Neural-network predictions for known or invented materials (not first-principles results).

[ML-r²SCAN+rVV10] non-crystalline Zn0.52Ge0.27W0.12Ga0.09Ox (remark: a learned potential made the glass): formation energy = -1.80 eV/atom
[ML-HSE06 with spin–orbit coupling] In0.5Ga0.5As/In0.3125Ga0.6875As0.0625P0.9375 heterojunction grown on GaAs(001) (remark: this method failed a lab check): electron barrier from the first layer into the second = 0.59 eV
[ML-r2SCAN] Zn5Cu6Hf [R-3m]: formation energy = -0.09 eV/atom
[ML-r2SCAN] TmCu4Ga8 [P41212], (110) surface: adsorption energy of F by r2SCAN = -1.75 eV